Machine-learning estimates, not calculations

compound	functional	remark	result
CuAu3(100) deposited on ScVO4(101)	ML-estimated r²SCAN+rVV10	this method failed a lab check: work of separation	ideal work of separation (W_sep) 0.94 J/m²
I-43m Ca4Al6O13(100) on F-43m ZrCoBi(100)	ML-estimated r²SCAN+rVV10	-	ideal work of separation (W_sep) 1.24 J/m²
Fm-3m LiI(100) on I-43m Ca4Al6O13(100)	ML-estimated r²SCAN+rVV10	-	ideal work of separation (W_sep) 0.89 J/m²
TiSi2(111) (Fddd) deposited on Mg(10-11)	ML-estimated r²SCAN+rVV10	-	ideal work of separation (W_sep) 1.6 J/m²
P63/mmc AlTi4N3(0001) on Fddd Ag2SeO4(001)	ML-estimated r²SCAN+rVV10	this method failed a lab check: work of separation	ideal work of separation (W_sep) 5.96 J/m²
P63/mmc TaS2(0001) on Im-3m Na(100)	ML-estimated r²SCAN+rVV10	-	ideal work of separation (W_sep) 1.55 J/m²
Mo(100) deposited on MnTe(10-10)	ML-estimated r²SCAN+rVV10	this method failed a lab check: work of separation	ideal work of separation (W_sep) 2.09 J/m²
TaRuSb(110) deposited on Na2PtO2(001)	ML-estimated r²SCAN+rVV10	-	ideal work of separation (W_sep) 1.27 J/m²
ErMg(111) deposited on Ir2P(100)	ML-estimated r²SCAN+rVV10	-	ideal work of separation (W_sep) 4.63 J/m²
Pnma PdGe(011) on I41md TaAs(001)	ML-estimated r²SCAN+rVV10	-	ideal work of separation (W_sep) 3.28 J/m²
YRh2(110) deposited on tetragonal MoO2(100)	ML-estimated r²SCAN+rVV10	-	ideal work of separation (W_sep) 2.81 J/m²
V2AlC(0001) deposited on Rb2S3(100)	ML-estimated r²SCAN+rVV10	this method failed a lab check: work of separation	ideal work of separation (W_sep) 2.59 J/m²
Tc(0001) deposited on ZrSe3(001)	ML-estimated r²SCAN+rVV10	this method failed a lab check: work of separation	ideal work of separation (W_sep) 1.83 J/m²
Rh(111) on MgTiO3(0001) (ilmenite structure)	ML-estimated r²SCAN+rVV10	this method failed a lab check: a work of adhesion's change between two substrates	separation work 1.09 J/m²
TiAlN2(001) [rock salt (100)] deposited on HfSi2(021)	ML-estimated r²SCAN+rVV10	-	ideal work of separation (W_sep) 2.03 J/m²
CsBr(110) deposited on BaBiO3(111)	ML-estimated r²SCAN+rVV10	-	ideal work of separation (W_sep) 0.54 J/m²